A fitted model's guesses for known or invented materials.

ZnTiSn(PO4)3 [R3c]
functional: ML-HSE06
estimated band gap: 2.4 eV

GeNi2O4 [I4_1/amd], at 300 K
functional: ML-r²SCAN+U
isotopically pure lattice thermal conductivity: 32 W/(m K)

BaZrO3 [Pm-3m], single Ba ↔ Zr site swap, charge: 0
functional: ML-r²SCAN
energy to exchange two nearby atoms: 6.8 eV

crystalline Hf3WN4/amorphous Al2O3 gate stack, interfacial oxygen 2 nm⁻²
functional: ML-r²SCAN
remark: a learned potential made the glass
unrelaxed work of separation: 3.7 J/m²

(110) Ac2GaN2 surface [I4/mmm]
functional: ML-PBEsol
work function: 2.4 eV

BeSiB2As4 [I-4], single Be ↔ B site swap, charge: 0
functional: ML-r²SCAN+rVV10
energy to exchange two nearby atoms: 0.3 eV

(010) Ta2SiO7 surface [P-1]
functional: ML-r²SCAN+rVV10
ionization energy: 7.9 eV

amorphous Al44H56 at 2.341 g/cm³
functional: ML-r²SCAN+rVV10
remark: a learned potential made the glass
formation energy: 0.0 eV/atom

LuAcCo2C2 [P-1]
functional: ML-r²SCAN
estimated band gap: 0.0 eV

β-Al0.75In0.25GaO3/β-Al1.25In0.5Ga0.25O3 on β-AlGaO3(010)
functional: an ML model of a dielectric-dependent hybrid+SOC
remark: this method failed a lab check
hole barrier from the first layer into the second: 0.2 eV

RbAuSe [P-3m1]
functional: ML-r²SCAN+rVV10
estimated band gap: 1.3 eV

junction between In0.9375Al0.0625As0.875Sb0.125 and InP, coherently strained to (001)-oriented InAs
functional: ML-HSE06+SOC
remark: this method failed a lab check
hole barrier from the first layer into the second: 0.4 eV

non-crystalline silicon aluminum boron oxynitride (Si0.46Al0.33B0.21O1.073N0.438)
functional: ML-r²SCAN
remark: a learned potential made the glass
static dielectric constant: 6.2

Na3Br2Cl [Immm]
functional: ML-r²SCAN+rVV10
mean electron effective mass: 0.4 m_e

junction between KTa0.75Sb0.25O3 and KTaO3, coherently strained to (001)-oriented KTaO3
functional: an ML model of a dielectric-dependent hybrid+SOC
remark: this method failed a lab check
hole barrier from the first layer into the second: -0.2 eV

(40-3) Cs2SiB4S9 surface [C2]
functional: ML-r²SCAN+rVV10
ionization energy: 5.1 eV